Values estimated by a neural network for known or invented materials (not first-principles results).

Crystal  Symmetry  Method  Electron effective mass [m_e]
Sr3InCrO6  R-3c  ML-r²SCAN+U  0.45